Estimates, from a fitted model

Each compound, then its ML-estimated band gap [eV]
FeSn2C5.7In0.3N6 (P-3, No. 147) is 3.73
ZnBr0.2I1.8 is 4.21
HfLa4O4S4 is 2.40
EuCdSiS4 is 2.64
Au0.7Bi0.3I is 1.58
Cd0.42Zn0.58SiP2 is 2.19
Ag2O15Se3V2 is 2.16
BeBiNa is 0.51
Mn0.95Fe0.05Al2O4 is 4.63
Al2O3TeZn is 3.42
CsSb1.96As0.04S4 is 2.01
CsSn0.37Ge0.63Br3 is 2.13
BiNdOSTe (P4/nmm, No. 129) is 0.44
Y0.9Er0.1HO is 4.06
Ga2Pb0.5Sn0.5GeSe6 is 1.79
Cr2Ga4S9 is 2.08